Machine-learning estimates, not calculations

estimated HSE06 gives Cu replacing a C atom next to a Ti_C substitution in 3C-SiC (remark: shallow levels aren't counted) a 0/-1 charge-state transition energy above the VBM of 1.21 eV.

ML-HSE06 predicts that Cd on Ga's site next to N on O's site in β-Ga2O3 has an association energy for Cd_Ga(-1) + N_O(0) → Cd_Ga–N_O(-1) of -0.12 eV.

ML-HSE06 gives one Cl atom in an interstitial position directly beside the As-on-Ge substitution in rutile GeO2 (P42/mnm) an energy gain upon As_Ge(-1) + Cl_i(-1) → As_Ge–Cl_i(-2) of 0.6 eV.

ML-estimated r2SCAN gives diffusing Co interstitials with charge +2 in Ge (diamond-cubic) a migration enthalpy of 0.4 eV.

estimated HSE06 gives the Mo_La-V_Al pair in rhombohedral LaAlO3 a pair binding energy for a Fermi level at the conduction band's bottom of -0.53 eV.

ML-HSE06 predicts that tantalum substituting for hafnium next to a lithium atom at an interstitial site in monoclinic HfO2 (remark: shallow levels aren't counted) has a CBM-referenced depth of ε(0/-1) of 0.11 eV.

ML-predicted HSE06 gives In at a site normally held by W directly beside Si occupying one Se site in bulk 2H-WSe2 (remark: shallow levels aren't counted) a transition level above valence band (-1/-2) of 0.82 eV.

surrogate HSE06 gives a complex of La substituting for Si and W replacing a Si atom in hafnon, HfSiO4 (remark: shallow levels aren't counted) a location of ε(+2/+1) above the valence band edge of 0.87 eV.

ML-HSE06 predicts that F on N's site next to Li on B's site in c-BN has a neutral complex dissociation energy of 9.3 eV.

ML-predicted HSE06 gives the nearest-neighbour pair of Ni at an interstitial site and P on the O sublattice in cubic Sc2O3 (Ia-3) (remark: shallow levels aren't counted) a +4/+3 ionization level above the VBM of 1.95 eV.

estimated HSE06 gives Ge on In's site next to Sr on In's site in bixbyite In2O3 a binding energy, neutral complex from neutral partners of 2.62 eV.

ML-HSE06 predicts that a nearest-neighbor pair of a Zr atom at an interstitial site and Y on the Hf site in HfZrO4 (Pc) (an ordered alloy) (remark: shallow levels aren't counted) has a transition level above valence band (+3/+1) of 3.72 eV.

ML-estimated r2SCAN predicts that the +2 state of Ni substituting Ti and migrating via a Ti vacancy in TiO2 (I41/amd) (anatase) has a migration barrier of 2.57 eV.

surrogate HSE06 gives substitutional Sr on the Ca site in the first coordination shell of W occupying one Ca site in CaF2 (Fm-3m) a reaction energy gain for Sr_Ca(0) + W_Ca(+2) → Sr_Ca–W_Ca(+2) of 0.13 eV.

ML-predicted HSE06 gives a nearest-neighbor pair of interstitial N and Na at a Zn site in wurtzite ZnO (P63mc) a charge-neutral pair binding energy of 2.12 eV.

ML-HSE06 gives a nearest-neighbor pair of Ti in place of one Si atom and an O_Si substitution in silicon a binding energy of the +2 complex of 1.08 eV.

surrogate r2SCAN gives Ca_Ga–V_Ga pair with charge -4 in GaP (F-43m) (zinc-blende) a migration barrier of 2.23 eV.

ML-HSE06 predicts that Sb on Mg's site next to interstitial Co in MgO (Fm-3m) has a fixed-charge binding energy for Sb_Mg(+1) + Co_i(+1) → Sb_Mg–Co_i(+2) of -0.08 eV.

ML-estimated HSE06 predicts that Mn at an interstitial site directly beside an interstitial O atom in bulk 2H-MoS2 has a complex binding energy for total charge +1 of 0.31 eV.

ML-estimated HSE06 predicts that the complex formed by substitutional vanadium and Cu at an interstitial site in C (Fd3̄m) (remark: shallow levels aren't counted) has an acceptor ionization energy (0/-) of 4.56 eV.

ML-estimated HSE06 gives a Be_Sn substitution next to Sr in place of one Sn atom in tetragonal rutile SnO2 a complex binding energy for total charge -4 of -1.06 eV.

ML-estimated HSE06 predicts that a nearest-neighbor pair of a chlorine atom occupying an oxygen site and barium at a silicon site in orthorhombic Si2N2O has a binding energy with pair and constituents neutral of 5.21 eV.

estimated HSE06 hybrid DFT predicts that the vanadium interstitial adjacent to a Ge-on-Ga substitution in GaN has a binding energy of the complex (positive means attraction) for neutral pair from neutral constituents of 0.31 eV.

surrogate HSE06 predicts that a nearest-neighbor pair of a Mn_i interstitial and a H interstitial in monoclinic ZrO2 has a complex binding energy, H_i(+1) + Mn_i(+1) → H_i–Mn_i(+2) of 0.12 eV.